tetragonal AlSi₂P (space group I4̄2d), P-on-Al antisite defect (P_Al) / ML-hybrid DFT (HSE06) (remark: further charges may be stable) / transition level above valence band (+1/0): 1.13 eV
monoclinic CdCu₂GeSe₂S₂ (space group C2), In substituting for Cd (In_Cd) / ML-hybrid DFT (HSE06) (remark: further charges may be stable) / transition level above valence band (+1/0): 1.21 eV